| Compound | Symmetry | Case | Theory | Result |
|---|---|---|---|---|
| trigonal Zr12BO6N5(01-11) slab | P-3m1 | - | ML-r²SCAN | adsorption energy of H2O by r2SCAN -1.00 eV |
| Ni8Pt2C7 | R-3m | (0001) surface | ML-r²SCAN | adsorption energy of F by r2SCAN 0.23 eV |
| tetragonal Sc9Ru6Te2(001) slab | P4mm | - | ML-RPBE | adsorption energy of OH by RPBE -0.91 eV |
| orthorhombic Zr2BIr3(131) slab | Cmmm | - | ML-RPBE | adsorption energy of N by RPBE -1.20 eV |
| tetragonal CoIr(310) slab | I41/amd | - | an ML model of the study of adsorption in HSE06 (starting from r2SCAN's structures) | adsorption energy of S by HSE06 -2.16 eV |
| La3In6C2N | C2/m | (001) surface | an ML model of the study of adsorption in HSE06 (starting from r2SCAN's structures) | adsorption energy of O by HSE06 0.06 eV |
| BaZnSi | P63/mmc | (10-12) surface | an ML model of the study of adsorption in HSE06 (starting from r2SCAN's structures) | adsorption energy of O by HSE06 -1.36 eV |
| tetragonal CaPtBi2(210) slab | P4/nmm | - | ML-RPBE | adsorption energy of O by RPBE 0.03 eV |
| rhombohedral CuAu6In3(01-12) slab | R-3 | - | ML-r²SCAN | adsorption energy of NH3 by r2SCAN -0.71 eV |
| hexagonal TaPd(10-11) slab | P-62m | - | an ML model of the study of adsorption in HSE06 (starting from r2SCAN's structures) | adsorption energy of H by HSE06 -0.91 eV |
| TiTa2Nb3 | C2/m | (001) surface | ML-r²SCAN | adsorption energy of F by r2SCAN -2.53 eV |
| orthorhombic DyRhRu(210) slab | Pnma | - | ML-r²SCAN | adsorption energy of H by r2SCAN -0.92 eV |
| tetragonal VAg3(112) slab | I4/mmm | - | ML-r²SCAN | adsorption energy of Cl by r2SCAN -1.80 eV |
| cubic ScF2Al(110) slab | Fm-3m | - | an ML model of the study of adsorption in HSE06 (starting from r2SCAN's structures) | adsorption energy of H by HSE06 -0.38 eV |
| hexagonal V2CuAl3(0001) slab | P63/mmc | - | an ML model of the study of adsorption in HSE06+D4 (starting from r2SCAN's structures) | adsorption energy of S by HSE06+D4 -2.78 eV |
| monoclinic BaSr2Te3S4O2(110) slab | C2/c | - | an ML model of the study of adsorption in HSE06 (starting from r2SCAN's structures) | adsorption energy of OH by HSE06 0.49 eV |
| monoclinic Sb2OSe2(001) slab | C2/m | - | an ML model of the study of adsorption in HSE06 (starting from r2SCAN's structures) | adsorption energy of H by HSE06 1.08 eV |
| orthorhombic SrSc2S4(100) slab | Pnma | - | an ML model of the study of adsorption in HSE06 (starting from r2SCAN's structures) | adsorption energy of S by HSE06 0.37 eV |
| cubic Ni6Zn2B(100) slab | Fm-3m | - | ML-r²SCAN | adsorption energy of Cl by r2SCAN -1.84 eV |
| cubic TiTa3Al4(100) slab | Pm-3m | - | ML-r²SCAN | adsorption energy of Cl by r2SCAN -2.22 eV |
| monoclinic SnPoSe(100) slab | P21/c | - | an ML model of the study of adsorption in HSE06+D4 (starting from r2SCAN+rVV10's structures) | adsorption energy of CO by HSE06+D4 -0.10 eV |
| triclinic Ni13Ru2(1-21) slab | P-1 | - | ML-r²SCAN | adsorption energy of O by r2SCAN -0.25 eV |
| orthorhombic FeNb3O8(001) slab | Immm | - | ML-RPBE | adsorption energy of Cl by RPBE -1.36 eV |
| tetragonal V3N2(201) slab | P4/mbm | - | ML-r²SCAN | adsorption energy of HCOO by r2SCAN -2.93 eV |